Rough figures, taken from calculations and perturbed at random

Calculations on the aluminum-titanium pair (Al_Hf–Ti_Hf) in ferroelectric orthorhombic hafnium(IV) oxide with approximate HSE06 yield a pairing energy (positive = bound) for Al_Hf⁻¹ + Ti_Hf⁰ → (Al_Hf–Ti_Hf)⁻¹ of 0.29 eV.